Properties predicted by machine learning.

Calculations on P3121 IrGe4(10-10) on F-43m GaP(110) with ML-r2SCAN+rVV10 with HSE06 band edges (remark: this method failed a lab check) yield an electron barrier of 1.33 eV. With ML-r2SCAN+rVV10 with HSE06 band edges, we obtain for cubic zinc aluminate (111) contacted by orthorhombic zirconium disilicide (010) (remark: this method failed a lab check) an electron barrier of 1.69 eV. Calculations on cubic silicon(111) contacted by hexagonal titanium aluminum carbide 312 (0001) with ML-r2SCAN+rVV10 with HSE06 band edges (remark: this method failed a lab check) yield an electron barrier of 0.40 eV. With ML-r2SCAN+rVV10 with HSE06 band edges, we obtain for P-6m2 LiPd(10-11) on I41/a SrMoO4(001) (remark: this method failed a lab check) an electron barrier of 0.49 eV. Calculations on trigonal magnesium chloride (0001) contacted by rhombohedral nickel subsulfide (011̄2) with ML-r2SCAN+rVV10 with HSE06 band edges (remark: this method failed a lab check) yield an electron barrier of 2.46 eV. With ML-r2SCAN+rVV10 with HSE06 band edges, we obtain for P-6m2 WC(10-10) on P-62m CaP(10-10) (remark: this method failed a lab check) an electron barrier of 0.25 eV. With ML-r2SCAN+rVV10 with HSE06 band edges, we obtain for orthorhombic Sr₃SiO(100) contacted by hexagonal Ti₂AlN(0001) (remark: this method failed a lab check) an electron barrier of 0.79 eV. With ML-r2SCAN+rVV10 with HSE06 band edges, we obtain for P4/mbm Hf3Si2(100) on Im-3 CoSb3(110) (remark: this method failed a lab check) an electron barrier of 0.64 eV. Calculations on triclinic CaGe₂O₅(101̄) contacted by orthorhombic dicobalt silicide (100) with ML-r2SCAN+rVV10 with HSE06 band edges (remark: this method failed a lab check) yield an electron barrier of 1.46 eV. Calculations on cubic aluminum antimonide (100) contacted by cubic niobium(100) with ML-r2SCAN+rVV10 with HSE06 band edges (remark: this method failed a lab check) yield an electron barrier of 0.93 eV. With ML-r2SCAN+rVV10 with HSE06 band edges, we obtain for hexagonal potassium arsenide (0001) contacted by orthorhombic Ir₂Si(010) (remark: this method failed a lab check) an electron barrier of 0.00 eV. With ML-r2SCAN+rVV10 with HSE06 band edges, we obtain for tetragonal barium peroxide (001) contacted by tetragonal tantalum arsenide (001) (remark: this method failed a lab check) an electron barrier of 2.61 eV. Calculations on hexagonal CaAgAs(0001) contacted by cubic vanadium dihydride (111) with ML-r2SCAN+rVV10 with HSE06 band edges (remark: this method failed a lab check) yield an electron barrier of 0.46 eV. Calculations on cubic lithium telluride (111) contacted by cubic titanium nitride (100) with ML-r2SCAN+rVV10 with HSE06 band edges (remark: this method failed a lab check) yield an electron barrier of 1.10 eV. With ML-r2SCAN+rVV10 with HSE06 band edges, we obtain for Pa-3 PdSb2(100) on F-43m CdSe(110) (remark: this method failed a lab check) an electron barrier of 0.23 eV. With ML-r2SCAN+rVV10 with HSE06 band edges, we obtain for hexagonal aluminum nitride (101̄0) contacted by orthorhombic Nb₃B₄(011), coincidence cell 2 (remark: this method failed a lab check) an electron barrier of 2.57 eV.